However they are worded, all statements below give machine-learned estimates of the named method's results, not calculations or measurements. Some random noise has been added.

At the ML-estimated r²SCAN level, the segregation energy (dopant energy at the best interface site minus that inside the semiconductor) for the C_Si substitutional defect at an interface site in the Zr2Si (relaxed from COD 2310931)/SiGe(110) stack (remark: an idealized interface) is -2.01 eV.
The separation energy per unit area (after relaxation, impurity kept on the side that minimizes the energy) obtained with ML-estimated r2SCAN+rVV10 for the Rh(001)/zircon-type ScPO4(100) boundary decorated with Cl at an areal density of 11.4 nm^-2 (remark: this method failed a lab check: a work of adhesion's change between two substrates) is 0.4 J/m2.
Result for the NiSi2/Ge(001) interface with a substitutional Bi atom (remark: an idealized interface), ML-estimated r²SCAN level, segregation energy (energy change on moving the dopant from inside the semiconductor to its most stable interface site): -1.27 eV.
Applied to substitutional Si at the interface between CaSi and Ge(110) (remark: an idealized interface), ML-estimated r²SCAN gives the energy of segregation (dopant at the optimal interface site minus dopant in the semiconductor) as -0.1 eV.
With ML-estimated HSE, the interstitial trapping energy for the complex formed when interstitial Cu joins the dopant-decorated vacancy Te4V in Si (remark: all defects neutral) is about 1.0 eV.
At the ML-estimated HSE level, the binding energy Eb for neutral pair from neutral constituents (energy cost of separating the pair) for Te at the O position adjacent to interstitial S in cubic scandium oxide is 1.56 eV.
If you need the relaxed separation work (lower of the values for leaving the impurity on the film or on the substrate) for Na(110) on N-terminated TaN(11-21) (ε-TaN type) with 9.5 atoms of B per square nanometre where the two meet (remark: not checked against measurements), ML-estimated r²SCAN gives 1.3 J/m2.
System: an interstitial Ag atom located at the Si(110)/RuO2 boundary (remark: an idealized interface); functional: ML-estimated r²SCAN; dopant segregation energy (positive if the dopant prefers the semiconductor interior to every interface site): about -0.8 eV.
With the ML-estimated r²SCAN functional, the segregation energy (dopant energy at the best interface site minus that inside the semiconductor) for the C_Si substitutional defect at the Si(110) face beneath a layer of IrSn2 (remark: an idealized interface) works out to -0.9 eV.
Based on ML-estimated HSE, the association energy for neutral defects (energy cost of separating the pair) for Ta_{Si}-Hf_{Si} in Si is estimated at 2.2 eV.
Here the binding energy (positive if they attract) (between neutral defects) for the Mo$_{\mathrm{i}}$–Na$_{\mathrm{Ge}}$ complex in diamond-cubic Ge (Fd$\bar{3}$m) is given by ML-estimated HSE as 2.1 eV.
Result for the Ta_i–Li_i center in 2H-tungsten disulfide (P63/mmc), ML-estimated HSE level, binding energy (positive if they attract) (between neutral defects): 0.3 eV.
Note on a pair made of Ge incorporated on the Zr sublattice and Ti incorporated on the Zr sublattice in monoclinic zirconium(IV) oxide: binding energy (positive if they attract) (between neutral defects) with ML-estimated HSE is 0.7 eV.
Q: What is the ML-estimated HSE interstitial binding energy (relative to the existing neutral cluster and a distant neutral interstitial, positive if bound) for the Hf_i defect held at a vacancy whose nearest neighbours include two Zn in diamond-cubic germanium? A: 2.4 eV.
